Surrogate-model predictions

1. CrB (111)/CaPtO$_{3}$ (010) interface: ML-predicted r2SCAN+rVV10 (remark: this method failed a lab check: work of separation) work of separation per unit area 2.27 J m-2
2. TaN (10-10) (P-6m2)/HfSe$_{3}$ (001) interface: ML-predicted r2SCAN+rVV10 (remark: this method failed a lab check: work of separation) work of separation per unit area 0.33 J m-2
3. interface between CuPd (110) and TeO$_{2}$ (101): ML-predicted r2SCAN+rVV10 (remark: this method failed a lab check: a work of adhesion's change between two substrates) interface separation energy 0.96 J m-2
4. Zr$_{2}$InN (0001)/SrNb$_{4}$O$_{6}$ (001) interface: ML-predicted r2SCAN+rVV10 work of separation per unit area 2.48 J m-2